Values estimated by a neural network for known or invented materials

gurimite (Ba3V2O8), neutral Va_{V} center, V-rich by ML-r2SCAN → defect formation enthalpy ΔH_f 12.91 eV
Ca7La7Cd4TeAu7Se24 (Pm), neutral Vac_{Se} center, Se-rich by ML-r²SCAN+rVV10 → defect formation enthalpy ΔH_f 1.89 eV